{"compound": "amorphous Bi70Mg30 oxide", "method": "ML-r²SCAN+rVV10", "remark": "a learned potential made the glass", "formation energy per atom [eV/atom]": -1.66}
{"compound": "amorphous Y58Ta25Zr17 oxide", "method": "ML-r²SCAN+rVV10", "remark": "a learned potential made the glass", "formation energy per atom [eV/atom]": -3.65}
{"compound": "a-B21Al15.6Si8O24.4N31", "method": "ML-r²SCAN+rVV10", "remark": "a learned potential made the glass", "formation energy per atom [eV/atom]": -1.80}
{"compound": "amorphous Co64P30Si6", "method": "ML-DFT-r2SCAN", "remark": "a learned potential made the glass", "formation energy per atom [eV/atom]": -0.26}
{"compound": "a-Si23.8Al12.8O56.4N7", "method": "ML-r²SCAN+rVV10", "remark": "a learned potential made the glass", "formation energy per atom [eV/atom]": -2.77}
{"compound": "iron-zirconium-silicon amorphous alloy (60 at.% Fe, 11 at.% Zr and 29 at.% Si)", "method": "ML-DFT-r2SCAN", "remark": "a learned potential made the glass", "formation energy per atom [eV/atom]": -0.20}
{"compound": "amorphous iron-titanium-hydrogen (46 at.% Fe, 32 at.% Ti and 22 at.% H, ρ = 2.178 g/cm³)", "method": "ML-r²SCAN+rVV10", "remark": "a learned potential made the glass", "formation energy per atom [eV/atom]": 0.02}
{"compound": "amorphous In74Al14Ta12 oxide", "method": "ML-r²SCAN+rVV10", "remark": "a learned potential made the glass", "formation energy per atom [eV/atom]": -2.18}
{"compound": "amorphous germanium-arsenic-selenium-sulfur (9 at.% Ge, 9 at.% As, 47 at.% Se and 35 at.% S)", "method": "ML-r²SCAN+rVV10", "remark": "a learned potential made the glass", "formation energy per atom [eV/atom]": -0.01}
{"compound": "sodium-phosphorus amorphous alloy (81 at.% Na and 19 at.% P)", "method": "ML-r²SCAN+rVV10", "remark": "a learned potential made the glass", "formation energy per atom [eV/atom]": -0.28}
{"compound": "amorphous zinc-silicon-tellurium-selenium (5 at.% Zn, 22 at.% Si, 47 at.% Te and 26 at.% Se)", "method": "ML-r²SCAN+rVV10", "remark": "a learned potential made the glass", "formation energy per atom [eV/atom]": -0.14}
{"compound": "amorphous Al49Zr34Ti17 oxide", "method": "ML-r²SCAN+rVV10", "remark": "a learned potential made the glass", "formation energy per atom [eV/atom]": -3.40}
{"compound": "a-B30.7Hf11.9O32.1N25.2", "method": "ML-r²SCAN+rVV10", "remark": "a learned potential made the glass", "formation energy per atom [eV/atom]": -2.05}
{"compound": "a-Hf16.1Zr13.5Si7.9O37.5N25", "method": "ML-r²SCAN+rVV10", "remark": "a learned potential made the glass", "formation energy per atom [eV/atom]": -2.71}
{"compound": "a-Ti20Si10.2B3.7O66", "method": "ML-r²SCAN+rVV10", "remark": "a learned potential made the glass", "formation energy per atom [eV/atom]": -3.09}
{"compound": "a-Al25.9Hf9.7Ba3.1O61.3", "method": "ML-r²SCAN+rVV10", "remark": "a learned potential made the glass", "formation energy per atom [eV/atom]": -3.38}
{"compound": "amorphous Zr oxynitride with 14% N", "method": "ML-r²SCAN+rVV10", "remark": "a learned potential made the glass", "formation energy per atom [eV/atom]": -3.36}
{"compound": "tantalum-copper-hafnium-titanium amorphous alloy (31 at.% Ta, 28 at.% Cu, 26 at.% Hf and 15 at.% Ti)", "method": "ML-DFT-r2SCAN", "remark": "a learned potential made the glass", "formation energy per atom [eV/atom]": 0.10}
{"compound": "a-Hf27.7Si8.1Ca2.7O35.6N25.8", "method": "ML-r²SCAN+rVV10", "remark": "a learned potential made the glass", "formation energy per atom [eV/atom]": -2.67}
{"compound": "a-In21.7Sn10.5La3Si2.2O62.5", "method": "ML-r²SCAN+rVV10", "remark": "a learned potential made the glass", "formation energy per atom [eV/atom]": -2.01}
{"compound": "amorphous germanium-tellurium-selenium (24 at.% Ge, 52 at.% Te and 24 at.% Se)", "method": "ML-r²SCAN+rVV10", "remark": "a learned potential made the glass", "formation energy per atom [eV/atom]": -0.02}
{"compound": "a-Si30.5Ca6.4Y3.2O35.3N24.6", "method": "ML-r²SCAN+rVV10", "remark": "a learned potential made the glass", "formation energy per atom [eV/atom]": -2.29}
{"compound": "amorphous Nb30Ni26Hf25La19 oxide", "method": "ML-r²SCAN+rVV10", "remark": "a learned potential made the glass", "formation energy per atom [eV/atom]": -3.11}
{"compound": "a-Zr13.2Al12.9Sc7.7Si2.9O63.2", "method": "ML-r²SCAN+rVV10", "remark": "a learned potential made the glass", "formation energy per atom [eV/atom]": -3.49}